Properties predicted by machine learning for real and hypothetical materials (not first-principles results)

AlAs/In0.25Ga0.75P on InP(001) by ML-HSE06 + spin-orbit coupling (remark: this method failed a lab check) -> conduction band offset (In$_{0.25}$Ga$_{0.75}$P relative to AlAs) -0.10 eV
Cd$_{0.625}$Zn$_{0.375}$Se–In$_{0.8125}$Ga$_{0.1875}$As$_{0.5}$P$_{0.5}$ heterointerface, (110) orientation, at the in-plane lattice constant of Hg$_{0.5}$Cd$_{0.5}$S by ML-HSE06 + spin-orbit coupling (remark: this method failed a lab check) -> conduction band offset (In$_{0.8125}$Ga$_{0.1875}$As$_{0.5}$P$_{0.5}$ relative to Zn$_{0.375}$Cd$_{0.625}$Se) -0.08 eV
AlP–AlSb heterointerface, (110) orientation, at the in-plane lattice constant of InAs by ML-HSE06 + spin-orbit coupling (remark: this method failed a lab check) -> conduction band offset (AlSb relative to AlP) 0.92 eV
InP–In$_{0.1875}$Al$_{0.6875}$Ga$_{0.125}$As$_{0.5625}$Sb$_{0.4375}$ heterointerface, (110) orientation, at the in-plane lattice constant of In$_{0.5}$Ga$_{0.5}$As by ML-HSE06 + spin-orbit coupling (remark: this method failed a lab check) -> conduction band offset (In$_{0.1875}$Al$_{0.6875}$Ga$_{0.125}$As$_{0.5625}$Sb$_{0.4375}$ relative to InP) 0.62 eV
In$_{0.0625}$Al$_{0.6875}$Ga$_{0.25}$N–GaN heterointerface, (0001) orientation, at the in-plane lattice constant of ZnO by ML-HSE06 + spin-orbit coupling (remark: this method failed a lab check) -> conduction band offset (GaN relative to In$_{0.0625}$Al$_{0.6875}$Ga$_{0.25}$N) -0.61 eV
GaAs/In0.25Al0.25Ga0.5As0.3125P0.6875 on InP(001) by ML-HSE06 + spin-orbit coupling (remark: this method failed a lab check) -> conduction band offset (In$_{0.25}$Al$_{0.25}$Ga$_{0.5}$As$_{0.3125}$P$_{0.6875}$ relative to GaAs) 0.42 eV
Ga$_{0.375}$In$_{0.625}$As–GaSb heterointerface, (110) orientation, at the in-plane lattice constant of InP by ML-HSE06 + spin-orbit coupling (remark: this method failed a lab check) -> conduction band offset (GaSb relative to In$_{0.625}$Ga$_{0.375}$As) 0.76 eV
InAs0.9375P0.0625/Al0.375Ga0.625Sb on InAs0.5P0.5(001) by ML-HSE06 + spin-orbit coupling (remark: this method failed a lab check) -> conduction band offset (Al$_{0.375}$Ga$_{0.625}$Sb relative to InAs$_{0.9375}$P$_{0.0625}$) 1.18 eV
Ga$_{0.8125}$Al$_{0.1875}$As–AlSb$_{0.1875}$P$_{0.8125}$ heterointerface, (001) orientation, at the in-plane lattice constant of InP by ML-HSE06 + spin-orbit coupling (remark: this method failed a lab check) -> conduction band offset (AlP$_{0.8125}$Sb$_{0.1875}$ relative to Al$_{0.1875}$Ga$_{0.8125}$As) -0.05 eV
Al0.75Ga0.25N/In0.375Al0.625N on Al0.75Ga0.25N(10−10) by ML-HSE06 + spin-orbit coupling (remark: this method failed a lab check) -> conduction band offset (In$_{0.375}$Al$_{0.625}$N relative to Al$_{0.75}$Ga$_{0.25}$N) -1.30 eV
Ga$_{0.125}$In$_{0.875}$As–GaSb$_{0.8125}$As$_{0.1875}$ heterointerface, (110) orientation, at the in-plane lattice constant of InP by ML-HSE06 + spin-orbit coupling (remark: this method failed a lab check) -> conduction band offset (GaAs$_{0.1875}$Sb$_{0.8125}$ relative to In$_{0.875}$Ga$_{0.125}$As) 0.77 eV
Ga$_{0.125}$Al$_{0.875}$Sb–Al$_{0.4375}$In$_{0.5625}$As heterointerface, (110) orientation, at the in-plane lattice constant of InAs by ML-HSE06 + spin-orbit coupling (remark: this method failed a lab check) -> conduction band offset (In$_{0.5625}$Al$_{0.4375}$As relative to Al$_{0.875}$Ga$_{0.125}$Sb) -0.92 eV
Ge$_{0.09375}$Si$_{0.90625}$–Ge$_{0.125}$Si$_{0.875}$ heterointerface, (001) orientation, at the in-plane lattice constant of Ge by ML-HSE06 + spin-orbit coupling (remark: this method failed a lab check) -> conduction band offset (Si$_{0.875}$Ge$_{0.125}$ relative to Si$_{0.90625}$Ge$_{0.09375}$) 0.03 eV
Ga$_{0.4375}$In$_{0.5625}$As–In$_{0.6875}$Al$_{0.125}$Ga$_{0.1875}$As heterointerface, (001) orientation, at the in-plane lattice constant of In$_{0.375}$Al$_{0.625}$As by ML-HSE06 + spin-orbit coupling (remark: this method failed a lab check) -> conduction band offset (In$_{0.6875}$Al$_{0.125}$Ga$_{0.1875}$As relative to In$_{0.5625}$Ga$_{0.4375}$As) 0.06 eV
In$_{0.4375}$Al$_{0.5625}$As$_{0.9375}$P$_{0.0625}$–Al$_{0.125}$In$_{0.875}$As heterointerface, (001) orientation, at the in-plane lattice constant of In$_{0.375}$Ga$_{0.625}$P by ML-HSE06 + spin-orbit coupling (remark: this method failed a lab check) -> conduction band offset (In$_{0.875}$Al$_{0.125}$As relative to In$_{0.4375}$Al$_{0.5625}$As$_{0.9375}$P$_{0.0625}$) -0.59 eV
Hg0.375Cd0.5Mg0.125S0.1875Se0.25Te0.5625/InAs on InAs(001) by ML-HSE06 + spin-orbit coupling (remark: this method failed a lab check) -> conduction band offset (InAs relative to Hg$_{0.375}$Cd$_{0.5}$Mg$_{0.125}$S$_{0.1875}$Se$_{0.25}$Te$_{0.5625}$) -0.32 eV